Surrogate-model predictions

{"compound": "film of W2C(111) (Pbcn) on Mo2C(010) (Pbcn)", "method": "ML-predicted r2SCAN+rVV10", "work of separation [J/m²]": 5.2}
{"compound": "CuAu(101) deposited on TiSi2(001) (C54 type)", "method": "ML-predicted r2SCAN+rVV10", "remark": "this method has passed no lab check, and failed one on pairs that react", "work of separation [J/m²]": 2.8}
{"compound": "film of MoSi2(101) (I4/mmm) on C(0001) (P63/mmc)", "method": "ML-predicted r2SCAN+rVV10", "work of separation [J/m²]": 0.4}
{"compound": "film of CdSe(10-10) (P63mc) on BiPO4(10-10) (P3121)", "method": "ML-predicted r2SCAN+rVV10", "work of separation [J/m²]": 0.4}
{"compound": "film of Mn2Au(001) (I4/mmm) on Be(10-10) (P63/mmc)", "method": "ML-predicted r2SCAN+rVV10", "work of separation [J/m²]": 3.5}
{"compound": "P4/mbm Nb3B2(100) on Fd-3m Ag2MoO4(110)", "method": "ML-predicted r2SCAN+rVV10", "remark": "this method failed a lab check: work of separation", "work of separation [J/m²]": 3}
{"compound": "film of ZnS(10-10) (P63mc) on MnO(100) (Fm-3m)", "method": "ML-predicted r2SCAN+rVV10", "work of separation [J/m²]": 0.7}
{"compound": "film of Ti2N(110) (P42/mnm) on BaSnF6(11-20) (R-3)", "method": "ML-predicted r2SCAN+rVV10", "remark": "this method failed a lab check: work of separation", "work of separation [J/m²]": 3.1}
{"compound": "film of HfN(100) (Fm-3m) on Tb(0001) (P63/mmc)", "method": "ML-predicted r2SCAN+rVV10", "work of separation [J/m²]": 2.6}
{"compound": "film of PdTe(10-11) (P63/mmc) on CaSO4(100) (Cmcm)", "method": "ML-predicted r2SCAN+rVV10", "remark": "this method failed a lab check: work of separation", "work of separation [J/m²]": 0.3}
{"compound": "film of RbPrSe2(10-14) (R-3m) on Ca2Si(100) (Pnma)", "method": "ML-predicted r2SCAN+rVV10", "work of separation [J/m²]": 0.9}
{"compound": "Nb(110) on W2C(111) (ζ-Fe2N structure)", "method": "ML-predicted r2SCAN+rVV10", "remark": "this method has passed no lab check, and failed one on pairs that react", "work of separation [J/m²]": 4.3}
{"compound": "film of ScB2(10-11) (P6/mmm) on GeO2(100) (P42/mnm)", "method": "ML-predicted r2SCAN+rVV10", "remark": "this method failed a lab check: work of separation", "work of separation [J/m²]": 2.2}
{"compound": "W(110) on MgTiO3(10−14) (ilmenite structure)", "method": "ML-predicted r2SCAN+rVV10", "remark": "this method failed a lab check: a work of adhesion's change between two substrates", "work of separation [J/m²]": 1.6}
{"compound": "film of Ru(0001) (P63/mmc) on CaMg2Bi2(10-11) (P-3m1)", "method": "ML-predicted r2SCAN+rVV10", "remark": "this method failed a lab check: work of separation", "work of separation [J/m²]": 1.7}
{"compound": "Co(0001) deposited on Ga-ended 211 MAX-structured Ti2GaC(0001)", "method": "ML-predicted r2SCAN+rVV10", "remark": "this method has passed no lab check, and failed one on pairs that react", "work of separation [J/m²]": 3.9}
{"compound": "P-3m1 Ti2O(0001) on Fm-3m ZrC(100)", "method": "ML-predicted r2SCAN+rVV10", "work of separation [J/m²]": 3.6}
{"compound": "P63/mmc TaS2(0001) on P-3m1 ThCu2P2(0001)", "method": "ML-predicted r2SCAN+rVV10", "remark": "this method failed a lab check: work of separation", "work of separation [J/m²]": 0.8}
{"compound": "P-421c Pd4Se(001) on Pnma Co2Si(001)", "method": "ML-predicted r2SCAN+rVV10", "work of separation [J/m²]": 4}
{"compound": "film of ScNi2(111) (Fd-3m) on MgCl2(0001) (P-3m1)", "method": "ML-predicted r2SCAN+rVV10", "remark": "this method failed a lab check: work of separation", "work of separation [J/m²]": 0.5}
{"compound": "Pd(111) deposited on lithium niobate-structured LiTaO3(11−20)", "method": "ML-predicted r2SCAN+rVV10", "remark": "this method failed a lab check: a work of adhesion's change between two substrates", "work of separation [J/m²]": 1.2}
{"compound": "film of La2O2Te(101) (I4/mmm) on ScVO4(100) (I41/amd)", "method": "ML-predicted r2SCAN+rVV10", "work of separation [J/m²]": 0.7}
{"compound": "film of Au(111) (Fm-3m) on CaNb2O6(100) (Pbcn)", "method": "ML-predicted r2SCAN+rVV10", "remark": "this method failed a lab check: work of separation", "work of separation [J/m²]": 0.6}
{"compound": "Ga(010) deposited on spinel-structured ZnGa2O4(001)", "method": "ML-predicted r2SCAN+rVV10", "remark": "this method failed a lab check: a work of adhesion's change between two substrates", "work of separation [J/m²]": 1.3}
{"compound": "film of KrF2(101) (I4/mmm) on BaZnF4(110) (Cmc21)", "method": "ML-predicted r2SCAN+rVV10", "work of separation [J/m²]": 0.4}
{"compound": "film of Be(10-11) (P63/mmc) on CdTe(110) (F-43m)", "method": "ML-predicted r2SCAN+rVV10", "remark": "this method failed a lab check: work of separation", "work of separation [J/m²]": 0.7}
{"compound": "Im-3m Li(110) on R-3m Ba3As2O8(0001)", "method": "ML-predicted r2SCAN+rVV10", "remark": "this method failed a lab check: work of separation", "work of separation [J/m²]": 0.7}
{"compound": "film of Ti5Se4(110) (I4/m) on YGa2(10-11) (P6/mmm)", "method": "ML-predicted r2SCAN+rVV10", "work of separation [J/m²]": 1.2}
{"compound": "Zn(0001) on Ta2O5(111) (B-type pentoxide structure)", "method": "ML-predicted r2SCAN+rVV10", "remark": "this method failed a lab check: a work of adhesion's change between two substrates", "work of separation [J/m²]": 0.4}
{"compound": "Sn(100) deposited on Ti-ended aluminium diboride-structured TiB2(0001)", "method": "ML-predicted r2SCAN+rVV10", "remark": "this method has passed no lab check, and failed one on pairs that react", "work of separation [J/m²]": 3.6}
{"compound": "C2221 Y3TaO7(100) on F-43m GaSb(110)", "method": "ML-predicted r2SCAN+rVV10", "work of separation [J/m²]": 0.6}
{"compound": "film of SrTl(110) (Pm-3m) on BaSrTi2O6(100) (I4mm) [perovskite (110)]", "method": "ML-predicted r2SCAN+rVV10", "remark": "this method failed a lab check: work of separation", "work of separation [J/m²]": 1.5}